Surrogate-model predictions

sphalerite-type cadmium telluride, (Sn_Cd–I_Te) defect complex; ML-HSE06; binding energy for neutral defects (positive = bound) 0.41 eV
calcium fluoride [Fm3̄m], (Beᵢ–W_Ca) defect complex; estimated HSE06; binding energy for (W_Ca-Beᵢ)²⁺ from W_Ca⁺ + Beᵢ⁺ (positive = bound) 1.06 eV
m-zirconia, (Nb_Zr–As_O) defect complex; ML-estimated HSE06; binding energy for (As_O-Nb_Zr)⁸⁺ from As_O⁷⁺ + Nb_Zr⁺ (positive = bound) -0.73 eV
bixbyite indium oxide [Ia3̄], (Hᵢ–Al_In) defect complex; ML-estimated HSE06; binding energy for neutral defects (positive = bound) 0.23 eV
wurtzite gallium nitride [P6₃mc], (Se_N–P_N) defect complex; surrogate HSE06; binding energy for (P_N-Se_N)²⁺ from P_N⁺ + Se_N⁺ (positive = bound) -0.15 eV
3C-silicon carbide [F4̄3m], (Fᵢ–Bi_Si) defect complex; ML-estimated HSE06; binding energy for (Bi_Si-Fᵢ)⁰ from Bi_Si⁺ + Fᵢ⁻ (positive = bound) 0.75 eV
wurtzite AlN [P63mc], As on N's site next to Mn on Al's site; ML-predicted HSE06; binding energy for neutral defects (positive = bound) 1.03 eV
alpha-quartz germanium dioxide [P3₁21], (Cuᵢ–Zr_Ge) defect complex; ML-HSE06; binding energy for (Zr_Ge-Cuᵢ)⁻ from Zr_Ge⁰ + Cuᵢ⁻ (positive = bound) 0.63 eV
rock-salt magnesium oxide, (Clᵢ–N_O) defect complex; ML-HSE06; binding energy for neutral defects (positive = bound) 2.42 eV
α-alumina [R3̄c], (Si_O–Ge_Al) defect complex; surrogate HSE06; binding energy for (Ge_Al-Si_O)⁻ from Ge_Al⁺ + Si_O²⁻ (positive = bound) 3.02 eV
carbon [Fd3̄m], (Bi_C–As_C) defect complex; estimated HSE06; binding energy for (As_C-Bi_C)⁺ from As_C⁺ + Bi_C⁰ (positive = bound) -1.37 eV
wurtzite ZnO [P63mc], Br on O's site next to Si on Zn's site; ML-predicted HSE06; binding energy for neutral defects (positive = bound) -1.57 eV
cubic gallium arsenide, (P_As–N_As) defect complex; ML-estimated HSE06; binding energy for (N_As-P_As)⁰ from N_As⁰ + P_As⁰ (positive = bound) -0.02 eV
monoclinic hafnium oxide [P2₁/c], (Ta_Hf–Nb_Hf) defect complex; estimated HSE06; binding energy for n-type limit, EF = Ec (positive = bound) -0.07 eV
zinc-blende Si₀.₅Ge₀.₅, (Coᵢ–As_Si) defect complex, chemically ordered alloy; ML-estimated HSE06; binding energy for n-type limit, EF = Ec (positive = bound) 0.26 eV
2H-WS2 [P63/mmc], Cu on W's site next to a vacancy of W; estimated HSE06; binding energy for (Cu_W-v_W)⁻ from Cu_W⁰ + v_W⁻ (positive = bound) 1.55 eV
diamond-cubic Ge [Fd-3m], N on Ge's site next to P on Ge's site; estimated HSE06; binding energy for (N_Ge-P_Ge)⁰ from N_Ge⁻ + P_Ge⁺ (positive = bound) 1.1 eV
diamond cubic silicon [Fd3̄m], (Siᵢ–C_Si) defect complex; ML-predicted HSE06; binding energy for p-type limit, EF = Ev (positive = bound) 0.77 eV
β-Ga2O3 [C2/m], Al on Ga's site next to Si on O's site; ML-estimated HSE06; binding energy for (Al_Ga-Si_O)²⁻ from Al_Ga⁰ + Si_O²⁻ (positive = bound) -0.27 eV
HfZrO4 [Pc], In on Hf's site next to a vacancy of O, an ordered alloy; ML-estimated HSE06; binding energy for neutral defects (positive = bound) 3.95 eV
low quartz (silica), (N_O–Al_Si) defect complex; surrogate HSE06; binding energy for (Al_Si-N_O)³⁺ from Al_Si⁺ + N_O⁺ + h⁺ (positive = bound) 3.19 eV
ZnTe [F-43m], In on Zn's site next to Si on Zn's site; estimated HSE06; binding energy for (In_Zn-Si_Zn)⁻ from In_Zn⁺ + Si_Zn²⁻ (positive = bound) 0.74 eV
cuprite (cuprous oxide), (Ga_Cu–F_O) defect complex; surrogate HSE06; binding energy for neutral defects (positive = bound) 0.73 eV
anatase titanium dioxide, (Nᵢ–In_Ti) defect complex; ML-HSE06; binding energy for (In_Ti-Nᵢ)⁰ from In_Ti⁻ + Nᵢ⁺ (positive = bound) 0.28 eV
sphalerite (zinc sulfide), (Beᵢ–v_S) defect complex; ML-predicted HSE06; binding energy for (v_S-Beᵢ)⁰ from v_S⁰ + Beᵢ⁰ (positive = bound) 1.98 eV
rutile tin dioxide, (Cuᵢ–Lu_Sn) defect complex; ML-predicted HSE06; binding energy for (Lu_Sn-Cuᵢ)²⁺ from Lu_Sn⁰ + Cuᵢ²⁺ (positive = bound) 1.21 eV
HfSiO4 [I41/amd], vacancy of Si next to interstitial Na; ML-predicted HSE06; binding energy for neutral defects (positive = bound) 7.24 eV